Estimated by a model fitted to DFT

CdSe (10-10) [P6_3mc]/KCuO2 (010) [Cmcm] junction by surrogate r²SCAN+rVV10 → separation work 0.2 J/m^2
Hf (0001)–ZnO (10−10) (wurtzite structure) interface by surrogate r²SCAN+rVV10 (remark: this method failed a lab check: a work of adhesion's change between two substrates) → ideal work of separation (W_sep) 2.93 J/m^2
SrPd2 (111) [Fd-3m]/NbTe4 (111) [P4/mcc] junction by surrogate r²SCAN+rVV10 → separation work 1.9 J/m^2
TiIr3 (110) [Pm-3m]/Co (100) [Fm-3m] junction by surrogate r²SCAN+rVV10 → separation work 4.34 J/m^2
Ta2Te3 (20-1) [C2/m]/NaH (100) [Fm-3m] junction by surrogate r²SCAN+rVV10 (remark: this method failed a lab check: work of separation) → separation work 0.27 J/m^2
MgAu (100) [Pm-3m]/CaF2 (111) [Fm-3m] junction by surrogate r²SCAN+rVV10 (remark: this method failed a lab check: work of separation) → separation work 0.75 J/m^2
Sm (0001) [P6_3/mmc]/NbAu2 (11-20) [P6/mmm] junction by surrogate r²SCAN+rVV10 → separation work 3.38 J/m^2
BiVO4 (11-1) [C2/c]/SnSe2 (0001) [P-3m1] junction by surrogate r²SCAN+rVV10 → separation work 0.3 J/m^2
Pm-3m YMg(111) on Fd-3m TiW(111) [bcc (111)] by surrogate r²SCAN+rVV10 → separation work 3.15 J/m^2
P63/mmc Pr(0001) on Pnma YScO3(001) by surrogate r²SCAN+rVV10 (remark: this method failed a lab check: work of separation) → separation work 1.44 J/m^2
C2/m Gd3BiO3(20-1) on P-3m1 Pr2O2Se(0001) by surrogate r²SCAN+rVV10 → separation work 1.28 J/m^2
Zn (0001)–Pd2Si (10−11) (Fe2P structure) interface by surrogate r²SCAN+rVV10 (remark: this method has passed no lab check, and failed one on pairs that react) → ideal work of separation (W_sep) 2.13 J/m^2